| Compound | Space group | Theory | Debye-averaged speed of sound [km s⁻¹] |
|---|---|---|---|
| ZrSc3Ta2Mo6 | P4/mmm | ML-r2SCAN | 2.32 |
| Mg2HfSn3 | Cmmm | ML-r2SCAN | 2.01 |
| TiNi6In | P4/mmm | ML-r2SCAN | 3.47 |
| YZr6Fe3Ag11Au | P1 | ML-r2SCAN | 2.25 |
| LiBr | P6_3/mmc | ML-r²SCAN+rVV10 | 2.33 |
| La4CeY4Te4S3 | R-3m | ML-r²SCAN+rVV10 | 2.76 |
| CeMgZn6AgAu3 | Fm-3m | ML-r2SCAN | 1.94 |
| YNi2 | Fd-3m | ML-r2SCAN | 2.90 |
| Zr4Ni | Cm | ML-r2SCAN | 2.41 |
| Ag2MgSnTe4 | I-42m | ML-r²SCAN+rVV10 | 1.67 |
| La3YSi2 | Immm | ML-r2SCAN | 2.59 |
| Y4Al6PtRhAu8 | P-4m2 | ML-r2SCAN | 1.93 |